A fitted model's guesses for materials that may not exist.

ML-r2SCAN+rVV10 run on InPtMg(113) slab (Pnma) finished: surface energy γ = 1.20 J m-2
ML-r2SCAN run on RuNb9Mg4Li23O40(111) slab (Cmmm) finished: surface energy γ = 0.98 J m-2
ML-r2SCAN+rVV10 run on SiBCP(142) slab (Pmn2_1) finished: surface energy γ = 2.46 J m-2
ML-r2SCAN run on Ac4Si3(100) slab (I-43d) finished: surface energy γ = 0.85 J m-2
ML-r2SCAN run on AuPt2Pd4(20-1) slab (C2/m) finished: surface energy γ = 1.58 J m-2
ML-r2SCAN run on Bi3HfNbO9 (P21), (010) surface finished: surface energy γ = 0.86 J m-2
ML-r2SCAN+rVV10 run on Sn3Mg5Si2P10(100) slab (I-4) finished: surface energy γ = 1.05 J m-2
ML-r2SCAN run on AuFe13Ti3Hf(010) slab (Cm) finished: surface energy γ = 2.37 J m-2